Estimates from a network trained on simulations.

Calculations on Pm6Te2SF6 in #4 with ML-rev-vdW-DF2 (remark: 4f levels left out) yield an estimated E_g of 0.00 eV.